Values estimated by a neural network for real and hypothetical materials:

| formula | symmetry | case | functional | remark | result |
|---|---|---|---|---|---|
| amorphous lanthanum aluminum hafnium oxynitride (Al/(La+Al+Hf) = 0.34, Hf/(La+Al+Hf) = 0.18, N/(N+O) = 0.32) | - | - | ML-r2SCAN+rVV10 | a learned potential made the glass | Young's modulus (Y) 100 GPa |
| hexagonal FWN₂ | P6̄m2 | - | ML-rev-vdW-DF2 | - | ΔHf -0.76 eV atom⁻¹ |
| Hg₀.₃₇₅Zn₀.₆₂₅S₀.₆₂₅Se₀.₃₇₅/In₀.₅₆₂₅Al₀.₁₈₇₅Ga₀.₂₅P interface, strained to AlAs₀.₉₃₇₅P₀.₀₆₂₅ (001) | - | - | ML-HSE06 + spin-orbit coupling | this method failed a lab check | conduction band offset ΔEc (positive if lower in Hg₀.₃₇₅Zn₀.₆₂₅S₀.₆₂₅Se₀.₃₇₅) 0.83 eV |
| monoclinic BaMg₃TiN₄ | Cm | Ga at the Ti position (GaTi) | ML-hybrid DFT (HSE06) | further charges may be stable | E(0/-1) - E_VBM 0.51 eV |
| orthorhombic K₂Pd₃S₄ | Fmmm | - | ML-r2SCAN and r2SCAN+rVV10 | - | electronic contribution to the dielectric constant 6.45 |
| Al(111) on AlF3(01−12) (rhombohedral trifluoride structure) | - | - | ML-r2SCAN+rVV10 | this method failed a lab check | work of interfacial separation per unit area 0.38 J/m² |
| MoTe₂ monolayer in contact with Nb(110) | - | - | ML-r2SCAN+rVV10 with HSE06 band edges | this method failed a lab check | electron Schottky barrier 0.62 eV |
| orthorhombic BaSrTcO₅ | Pnma | - | ML-DFT (r2SCAN) | - | predicted Eg 0.00 eV |
| orthorhombic Cd₃InAsSe₃ | Pmm2 | temperature: 300 | ML-DFT (r2SCAN) | - | isotopically pure average lattice thermal conductivity at 300 K (r2SCAN, BTE) 4.9 W/m-K |
| film of hexagonal Co(0001) on Ba₄As₂O(001) | - | - | ML-r2SCAN+rVV10 with HSE06 band edges | this method failed a lab check | electron Schottky barrier 0.03 eV |
| triclinic C₁₁H₁₁N₅O₇ | P1̄ | - | ML-r2SCAN+rVV10 | - | K0 17.1 GPa |
| CuInTiS3 | P21/m | neutral S vacancy, S-rich | ML-DFT (r2SCAN) | - | formation enthalpy 2.32 eV |